# Values estimated by a neural network for possibly hypothetical materials

Sc4V6GaFeIr4 (C2, #5) by ML-r²SCAN -> enthalpy of formation -0.57 eV atom⁻¹
amorphous Si0.45Al0.35La0.2O1.725 by ML-r²SCAN (remark: a learned potential made the glass) -> formation energy E_f -3.17 eV atom⁻¹
amorphous Te0.66Nb0.21Hf0.13O2.105 by ML-r²SCAN (remark: a learned potential made the glass) -> zero-frequency dielectric constant 21.9
MgSb (P-4m2, #115) by ML-r2SCAN+rVV10 -> enthalpy of formation -0.29 eV atom⁻¹